Surrogate-model predictions

formula; symmetry; case; method; remark; result
polar orthorhombic HfO2; -; one K atom in place of a host Hf atom paired with an interstitial O atom at nearest-neighbour distance; surrogate HSE06; shallow levels aren't counted; position of the -1/-3 level above the VBM 1.98 eV
silicon; -; Bi_Si substitution paired with a Ni_Si substitution; ML-estimated HSE06; shallow levels aren't counted; location of ε(+1/0) above the valence band edge 0.44 eV
hexagonal La2O3; -; Cu on La's site next to Si on La's site; ML-HSE06; shallow levels aren't counted; -1/-3 level, VBM-referenced 4.78 eV
α-Al2O3; R-3c; nearest-neighbour configuration of Na substituting for Al and the Zr-on-Al substitution; ML-HSE06; shallow levels aren't counted; transition level above valence band (0/-1) 1.14 eV
Hf0.5Zr0.5O2 in hafnia's polar orthorhombic form, with Hf and Zr in alternate (001) planes; -; Cd on the Hf sublattice next to a single La atom replacing Hf; estimated HSE06; shallow levels aren't counted; E(0/-1) − E_VBM 0.9 eV
monoclinic ZrO2; -; C atom occupying a Zr site next to substitutional S on the O sublattice; estimated HSE06; shallow levels aren't counted; ε(+2/0) referenced to the valence band edge 2.15 eV